Estimated by a model fitted to DFT

estimated HSE06 hybrid DFT run on alpha-quartz SiO2 in P3221, Be on Si's site next to Hf on Si's site (remark: shallow levels aren't counted) finished: (+1/0) donor level above the valence band = 0.06 eV
ML-predicted HSE06 hybrid DFT run on zircon (ZrSiO4), complex of Mg replacing Zr and F replacing O finished: association energy (Fermi level at the valence band maximum, > 0 is attractive) = 0.27 eV
ML-HSE06 hybrid DFT run on monoclinic hafnium dioxide in P21/c, complex of Y replacing Hf and As replacing O (remark: shallow levels aren't counted) finished: (0/−2) transition level above the valence band = 2.74 eV
ML-predicted HSE06 hybrid DFT run on 4H-silicon carbide in P63mc, complex of S replacing C and Mg replacing C finished: association energy (Mg_C′′ + S_C^{••} → (Mg_C–S_C)^{×}, > 0 is attractive) = 1.81 eV